ML-HSE06 gives C on O's site in Cu2O (space group Pn-3m) (remark: further charges may be stable) a charge-state transition level (+1/0) referenced to the VBM of 0.31 eV.

ML-r2SCAN+rVV10 gives Cmcm VB(010) on R-3m SrSn2As2(0001) (remark: this method failed a lab check) a W$_{sep}$ of 2.17 J m-2.

ML-HSE06 gives Y$_{8}$NiTe$_{4}$Fe$_{3}$ (space group R$\bar{3}$m) a predicted band-gap energy of 0.00 eV.

ML-r2SCAN gives Zr2HfPd3Ge3 (space group P3m1) a plasma frequency of 1.46 eV.

ML-r2SCAN predicts that SrMgHg2Sb2F16 (space group P21/c) (at 300 K) has an isotope-pure lattice thermal conductivity (LTC) of 0.61 W m⁻¹ K⁻¹.

ML-r2SCAN with HSE06 band edges predicts that $\mathrm{N_{O}}$ in CaZrV$_{2}$O$_{8}$ (space group I$\bar{4}$m2) (remark: further charges may be stable) has a charge-state transition level (0/−1) referenced to the VBM of 1.98 eV.

ML-r2SCAN+rVV10 with HSE06 band edges gives Ir(111) on MgGa2O4(001) (spinel structure) an n-type Schottky barrier of 2.08 eV.

ML-r2SCAN gives the (110) surface plane of Ra$_{3}$As (space group P4$_{2}$/n) a γ$_{surf}$ of 0.30 J m-2.

ML-r2SCAN with HSE06 band edges predicts that the interface between VPd$_{2}$ and InAlP$_{2}$(110) (remark: this method failed a lab check) has an n-type Schottky barrier of 1.10 eV.

ML-optB86b-vdW gives Te2W3F30 (space group P1) a ΔE$_{f}$ of -2.42 eV atom⁻¹.

ML-HSE06 predicts that NaMnSn₂O₆ (space group C2/c) has a predicted band-gap energy of 2.55 eV.

ML-r2SCAN+rVV10 with HSE06 band edges predicts that monolayer PtTe$_{2}$ on a Sn(101) electrode (remark: this method failed a lab check) has an n-type Schottky barrier of 0.70 eV.

ML-r2SCAN with HSE06 band edges gives the interface between CaSi$_{2}$ and SiGe(110) (remark: this method failed a lab check) an n-type Schottky barrier of 0.83 eV.

ML-r2SCAN gives a Ni$_{3}$Co/a-HfO$_{2}$ gate stack, with 4.5 O/nm² at the interface (remark: a learned potential made the glass; this method failed a lab check) a Φ$_{m}$,eff of 5.13 eV.

ML-DD-RSH-CAM predicts that $\mathrm{Te_{Sn}}$ in SnSe$_{2}$ (space group C2/c) (remark: further charges may be stable) has a charge-state transition level (+1/0) referenced to the VBM of 0.88 eV.

ML-r2SCAN+U predicts that RaCo$_{2}$F$_{6}$ (space group P$\bar{3}$1m) has an effective mass of a hole (m*$_{h}$) of 19.4 m_0.